monolayer α-In2Se3 (octahedral In down) on ZrSiS by ML-r2SCAN+rVV10 => unrelaxed W_sep 0.33 J/m2
monolayer HfSe2 on TiSe2 by ML-r2SCAN+rVV10 => unrelaxed W_sep 0.25 J/m2
monolayer Bi2Se3 on W(110) by ML-r2SCAN+rVV10 => unrelaxed W_sep 4.90 J/m2
phosphorene monolayer on a VSe₂ electrode by ML-r2SCAN+rVV10 => unrelaxed W_sep 0.32 J/m2
Bi₂Te₃ monolayer on a TaS₂ electrode by ML-r2SCAN+rVV10 => unrelaxed W_sep 0.29 J/m2
MoSi₂N₄ monolayer on a Hf(0001) electrode by ML-r2SCAN+rVV10 => unrelaxed W_sep 0.38 J/m2
SnS monolayer on a Cu(111) electrode by ML-r2SCAN+rVV10 => unrelaxed W_sep 1.05 J/m2
GaTe monolayer on an AuAl₂(111) electrode by ML-r2SCAN+rVV10 => unrelaxed W_sep 0.44 J/m2